compound, space group, method, result
Al2NiFN, "P4/mmm, No. 123", ML-r²SCAN, cohesive energy 4.81 eV/atom
Ta4SrNi, I422, ML-r²SCAN, elastic constant (C66) 52.3 GPa